Estimates, from a fitted model

Columns: ML-estimated bandgap [electronvolts]; ML-estimated incompressibility [GPa]
Ti0.8Hf0.2Se2 0.09, 40.0
Si0.97Ge0.03O2 8.39, 42.2
Ga1.9Pt0.1O3 4.35, 198
MgFe4CuO8 1.75, 165
EuTlS2 1.47, 46.2
LiLaO2 5.34, 101
In1.34Ga0.66CuS3.5 1.75, 63
K2TaNiO4 2.36, 65
HoPdSb 0.21, 98
AlP0.7Sb0.3 1.86, 79
HMn(SO3)2 5.44, 31.3
RhSBr 1.24, 31.6
cubic Ge0.99Se0.01W2O8 (P213) 4.15, 74
Fe0.96Au0.04I2 4.32, 18.2
KCd4Al5S12 3.26, 36.5
C16Li8Cl2B2O2 3.06, 32.2
AgCuHgSiS4 1.86, 71
Tl4V2S11 1.52, 23.9
Be6Zn2Si3Ag6Te17 1.65, 47.9
Bi2AsTe2 0.17, 42.8
CsSnAs3S7 2.06, 19.0
TmNbO4 4.89, 177
BiCuO2 1.75, 80
orthorhombic CaFeBO4 (Ccc2) 2.43, 115
Ag3S2Se2V 1.21, 27.2
Nd3MnGaTe7 0.84, 42.6
Sr0.97Ti0.03O 4.45, 95
GdIO 4.51, 38.1
K3NaSr3TaF15 7.92, 39.7
K4PtI2Br6 1.72, 12.8
Ce1.99Yb0.01O3 2.48, 111
Ca2V3Se5O18 (Pnma) 2.62, 48.9